All values below are estimates from a machine-learned model of what the named method would give, not calculations or measurements. Some random noise has been added.

Estimated hybrid DFT (HSE06) | Ca on Zn's site next to interstitial W in zinc-blende ZnSe (F-43m) | Eb for neutral pair from neutral constituents (energy cost of separating the pair) | 0.42 eV
For a system consisting of Mn on Al's site next to interstitial Cl in wurtzite AlN (P63mc), the estimated hybrid DFT (HSE06) pairing energy (isolated defects minus complex) for neutral pair from neutral constituents is about 1.0 eV.
We consider the nickel–aluminum complex (Ni_i–Al_i) in θ-Al2O3 (C2/m), for which the estimated hybrid DFT (HSE06) binding energy (positive if they attract) (between neutral defects) is about 0.33 eV.
With the estimated hybrid DFT (HSE06) functional, the binding energy (neutral pair from neutral constituents, energy released on pairing) for Au on Zn's site next to Si on O's site in wurtzite ZnO (P63mc) works out to 2.7 eV.
The estimated hybrid DFT (HSE06) number for the binding energy of the complex (neutral defects, energy cost of separating the pair) of the boron-oxygen pair (Bᵢ–O_P) in ZB indium phosphide is 2.6 eV.
Estimated hybrid DFT (HSE06) | selenium replacing oxygen adjacent to copper replacing aluminum (Se_O–Cu_Al) in θ-Al2O3 | binding energy (positive if they attract) (between neutral defects) | about 1.66 eV
Estimated hybrid DFT (HSE06) binding energy Eb (positive if bound) for neutral pair from neutral constituents for the Au_Mg–Crᵢ complex in B1 MgO: about 6.26 eV.
Going by estimated hybrid DFT (HSE06), the binding energy Eb for neutral pair from neutral constituents (positive means attraction) for P on Te's site next to interstitial Cl in zinc-blende CdTe (F-43m) should be 0.71 eV.
[estimated hybrid DFT (HSE06)] The binding energy (positive if they attract) (between neutral defects) for substitutional chlorine on the antimony site neighboring a vanadium interstitial in GaSb is about 1.6 eV.
We report the estimated hybrid DFT (HSE06) complex binding energy for neutral pair from neutral constituents (energy released on pairing) for the As-Ti pair (As_O–Ti_Al) in θ-aluminium oxide (C2/m) as 3.97 eV.
Estimated hybrid DFT (HSE06) predicts the association energy (neutral pair from neutral constituents, positive if bound) for a pair made of S replacing O and Ti replacing Cu in cuprous oxide (Cu2O) (Pn-3m) to be about -0.6 eV.
In the estimated hybrid DFT (HSE06) description of the P–Ta complex (P_Y–Ta_Y) in cubic yttrium sesquioxide (#206), the binding energy (positive if they attract) (between neutral defects) is 1.43 eV.
For the binding energy (positive if they attract) (between neutral defects) for the Ca_Ga-Hf_i complex in CuAu-I ordered In0.5Ga0.5As (ordered alloy), the estimated hybrid DFT (HSE06) value is about 1.5 eV.
